# Estimates from a network trained on simulations for known or invented materials

Formula	Symmetry	Case	Theory	Remark	Result
GaAs	F$\bar{4}$3m, cubic	Pm dopant on a Ga site (Pm$_\text{Ga}$), in the growth that favours it most	ML-r2SCAN+rVV10 with HSE06 band edges	further charges may be stable	energy of defect formation with the Fermi level at the gap centre 2.7 eV
ZrPtBi$_2$O$_6$	C2, monoclinic	Sn dopant on a Bi site (Sn$_\text{Bi}$), in the growth that favours it most	ML-r2SCAN with HSE06 band edges	further charges may be stable	energy of defect formation with the Fermi level at the gap centre 1.6 eV
V$_2$Zn$_4$O$_9$	P2$_1$, monoclinic	Si dopant on a vanadium site (Si$_\text{V}$), in the growth that favours it most	ML-r2SCAN with HSE06 band edges	further charges may be stable	energy of defect formation with the Fermi level at the gap centre 0.6 eV
HfS$_3$	Cmcm, orthorhombic	F dopant on a S site (F$_\text{S}$), in the growth that favours it most	ML-r2SCAN+rVV10 with HSE06 band edges	further charges may be stable	energy of defect formation with the Fermi level at the gap centre 1.4 eV
Ba$_2$GeSi$_3$	Pnma, orthorhombic	Fe in an interstitial position (Fe$_\text{i}$)	an ML model of the study of a defect (r2SCAN, against HSE06's band edges, with one trapped carrier's self-interaction removed)	further charges may be stable	formation energy of the defect with the Fermi level at mid-gap, under growth conditions that favour it 1.9 eV
Nb$_6$Sr$_3$Si$_4$O$_{26}$	P$\bar{6}$2m, hexagonal	Cu dopant on a Sr site (Cu$_\text{Sr}$), in the growth that favours it most	ML-r2SCAN with HSE06 band edges	further charges may be stable	energy of defect formation with the Fermi level at the gap centre 1.7 eV
SmAgS$_2$	R$\bar{3}$m, rhombohedral	vacancy on the Ag sublattice (V$_\text{Ag}$), in the growth that favours it most	ML-r2SCAN with HSE06 band edges	further charges may be stable	energy of defect formation with the Fermi level at the gap centre -0.1 eV
CuY$_2$KS$_4$	Cmcm, orthorhombic	vacancy on the S sublattice (V$_\text{S}$), in the growth that favours it most	ML-r2SCAN with HSE06 band edges	further charges may be stable	energy of defect formation with the Fermi level at the gap centre 2.2 eV
tetragonal NbDyO$_4$	-	P in an interstitial position (P$_\text{i}$)	an ML model of the study of a defect (r2SCAN, against HSE06's band edges)	further charges may be stable	formation energy of the defect with the Fermi level at mid-gap, under growth conditions that favour it 2.4 eV
WTe$_2$	P6$_3$/mmc, hexagonal	Br dopant on a Te site (Br$_\text{Te}$), in the growth that favours it most	ML-r2SCAN+rVV10 with HSE06 band edges	further charges may be stable	energy of defect formation with the Fermi level at the gap centre 1.3 eV
CuLi$_5$O$_3$	Cccm, orthorhombic	Cu antisite on the O site (Cu$_\text{O}$), in the growth that favours it most	ML-r2SCAN with HSE06 band edges	further charges may be stable	energy of defect formation with the Fermi level at the gap centre 4.1 eV
Ga2O3	C222	interstitial H, in the growth that favours it most	ML-r2SCAN with HSE06 band edges	further charges may be stable	energy of defect formation with the Fermi level at the gap centre -0.2 eV
SnI$_2$	P$\bar{3}$m1, trigonal	H in an interstitial position (H$_\text{i}$)	an ML model of the study of a defect (r2SCAN+rVV10, against HSE06's band edges)	further charges may be stable	formation energy of the defect with the Fermi level at mid-gap, under growth conditions that favour it 1.7 eV
PdRuHf$_2$As$_2$	I$\bar{4}$2d, tetragonal	H in an interstitial position (H$_\text{i}$), in the growth that favours it most	ML-r2SCAN with HSE06 band edges	further charges may be stable	energy of defect formation with the Fermi level at the gap centre 1.4 eV
HgCd$_3$Se$_4$	P$\bar{4}$3m, cubic	Sn dopant on a Se site (Sn$_\text{Se}$), in the growth that favours it most	ML-r2SCAN+rVV10 with HSE06 band edges	further charges may be stable	energy of defect formation with the Fermi level at the gap centre 2.5 eV
TiZn$_2$O$_4$	P4$_3$22, tetragonal	Cu dopant on a Ti site (Cu$_\text{Ti}$)	an ML model of the study of a defect (r2SCAN, against HSE06's band edges)	further charges may be stable	formation energy of the defect with the Fermi level at mid-gap, under growth conditions that favour it 1.3 eV
Zn$_2$CdSe$_3$	Cc, monoclinic	Li dopant on a Cd site (Li$_\text{Cd}$)	an ML model of the study of a defect (r2SCAN+rVV10, against HSE06's band edges, with one trapped carrier's self-interaction removed)	further charges may be stable	formation energy of the defect with the Fermi level at mid-gap, under growth conditions that favour it 0.1 eV
Zn$_3$CdS$_4$	P$\bar{4}$3m, cubic	Li dopant on a Cd site (Li$_\text{Cd}$), in the growth that favours it most	ML-r2SCAN with HSE06 band edges	further charges may be stable	energy of defect formation with the Fermi level at the gap centre -0.1 eV
Sb$_2$O$_3$	Pnma, orthorhombic	Sb antisite on the O site (Sb$_\text{O}$), in the growth that favours it most	ML-r2SCAN+rVV10 with HSE06 band edges	further charges may be stable	energy of defect formation with the Fermi level at the gap centre 2.4 eV
CdZn26S27	F-43m	Li on Cd's site, in the growth that favours it most	ML-r2SCAN+rVV10 with HSE06 band edges	further charges may be stable	energy of defect formation with the Fermi level at the gap centre -0.3 eV
gamma-Sr$_2$GeSe$_4$	-	Sb dopant on a Ge site (Sb$_\text{Ge}$), in the growth that favours it most	ML-r2SCAN+rVV10 with HSE06 band edges	further charges may be stable	energy of defect formation with the Fermi level at the gap centre 0.9 eV
Si$_3$N$_4$	P6$_3$/m, hexagonal	C dopant on a N site (C$_\text{N}$), in the growth that favours it most	ML-r2SCAN with HSE06 band edges	further charges may be stable	energy of defect formation with the Fermi level at the gap centre 1.4 eV
Au2(SeO3)2(SeO4)	Cmc21	Mo on Se's site	an ML model of the study of a defect (r2SCAN+rVV10, against HSE06's band edges, with one trapped carrier's self-interaction removed)	further charges may be stable	formation energy of the defect with the Fermi level at mid-gap, under growth conditions that favour it 0.5 eV
Mo$_3$Mn$_2$As$_2$P$_2$O$_{17}$	R$\bar{3}$m, rhombohedral	vacancy on the Mn sublattice (V$_\text{Mn}$), in the growth that favours it most	ML-r2SCAN with HSE06 band edges	further charges may be stable	energy of defect formation with the Fermi level at the gap centre 0.9 eV
CdHgMg$_2$S$_4$	I$\bar{4}$2m, tetragonal	La dopant on a Hg site (La$_\text{Hg}$), in the growth that favours it most	ML-r2SCAN with HSE06 band edges	further charges may be stable	energy of defect formation with the Fermi level at the gap centre 1.1 eV
GaZn$_3$AgS$_5$	P1, triclinic	Al dopant on a Zn site (Al$_\text{Zn}$), in the growth that favours it most	ML-r2SCAN with HSE06 band edges	further charges may be stable	energy of defect formation with the Fermi level at the gap centre 0.2 eV
LiCs$_2$Cl$_3$	Cmcm, orthorhombic	H in an interstitial position (H$_\text{i}$)	an ML model of the study of a defect (r2SCAN, against HSE06's band edges)	further charges may be stable	formation energy of the defect with the Fermi level at mid-gap, under growth conditions that favour it 2.0 eV
ZrMgAs$_2$Se$_6$	C2/m, monoclinic	As antisite on the Mg site (As$_\text{Mg}$), in the growth that favours it most	ML-r2SCAN+rVV10 with HSE06 band edges	further charges may be stable	energy of defect formation with the Fermi level at the gap centre 0.2 eV
Al$_3$GaO$_6$	P$\bar{1}$, triclinic	Ag dopant on a Ga site (Ag$_\text{Ga}$), in the growth that favours it most	ML-r2SCAN with HSE06 band edges	further charges may be stable	energy of defect formation with the Fermi level at the gap centre 3.2 eV
NaP	P2$_1$2$_1$2$_1$, orthorhombic	Si dopant on a P site (Si$_\text{P}$), in the growth that favours it most	ML-r2SCAN with HSE06 band edges	further charges may be stable	energy of defect formation with the Fermi level at the gap centre 1.4 eV
Cr$_3$AlMn$_2$S$_8$	R$\bar{3}$m, rhombohedral	vacancy on the Cr sublattice (V$_\text{Cr}$), in the growth that favours it most	ML-r2SCAN with HSE06 band edges	further charges may be stable	energy of defect formation with the Fermi level at the gap centre 2.4 eV
BaAg2O2	I41/amd	Ag on Ba's site, in the growth that favours it most	ML-r2SCAN with HSE06 band edges	further charges may be stable	energy of defect formation with the Fermi level at the gap centre 0.4 eV